Surrogate-model predictions

- monoclinic HfO2, interstitial Li next to interstitial Li: ML-HSE06 binding energy of the 0 complex 0.75 eV
- Hf0.5Zr0.5O2 in hafnia's polar orthorhombic form, with Hf and Zr in alternate (001) planes, 1NN complex of Al occupying one Hf site with an extra Co atom between lattice sites: ML-estimated HSE06 binding energy (positive if they attract) (Al_Hf(0) + Co_i(+3) → Al_Hf–Co_i(+3)) 1.61 eV